Formula; Symmetry; Case; Functional; Ionization potential [eV]
Ga2S3; Pnma; (101) surface, from the bulk band edges; ML-r2SCAN+rVV10; 6.6
BaPbSi3O9 (11-20); P-6c2, No. 188; from the bulk band edges; ML-DFT-HSE06; 8.9
gallium titanium oxide (Ga10Ti2O19); Cmc21, No. 36; (110) face, from the bulk band edges; ML-DFT-HSE06; 8.4
Ac3ZrTcC3O7 (0001); P-3, No. 147; from the bulk band edges; ML-DFT-r2SCAN; 3.1
cesium strontium sulfide (Cs2Sr4S5); Fm-3m, No. 225; (210) face, from the bulk band edges; ML-DFT-HSE06; 4.7
ordered Mg0.1Zn0.6Hg0.3Se0.4S0.6 (110); Cmc21, No. 36; from the bulk band edges; ML-DFT-HSE06; 6.3
Ga3Hg3TeOF17 (10-2); P21/c, No. 14; from the bulk band edges; ML-DFT-HSE06; 9.0
(H3O)HSO4 (001); P212121, No. 19; from the bulk band edges; ML-r2SCAN+rVV10; 8.4
Bi2GeS5; Pbca; (100) surface, from the bulk band edges; ML-r2SCAN+rVV10; 6.2
PoO(SO4); Pnma, No. 62; (001) face, from the bulk band edges; ML-DFT-HSE06; 8.7
thallium gold oxide (TlAuO3); Pbcm, No. 57; (120) face, from the bulk band edges; ML-DFT-HSE06; 7.6
aluminum vanadium oxide (AlVO4); I-4, No. 82; (100) face, from the bulk band edges; ML-DFT-HSE06; 9.9